# Neural-network predictions for possibly hypothetical materials (not calculations)

formula	method	remark	Young's modulus [GPa]
amorphous Fe52B34Ta14	ML-DFT-r2SCAN	a learned potential made the glass; the modulus is about 15% above a fully relaxed glass's	212
melt-quenched amorphous C₅₃H₄₇ (at.%, 2.156 g/cc)	ML-r2SCAN+rVV10	a learned potential made the glass	238
melt-quenched amorphous Ge₂₉Sb₁₆Te₅₅	ML-r2SCAN+rVV10	a learned potential made the glass	24.3
melt-quenched amorphous 70.1SiO₂·29.9Ta₂O₅	ML-r2SCAN+rVV10	a learned potential made the glass	72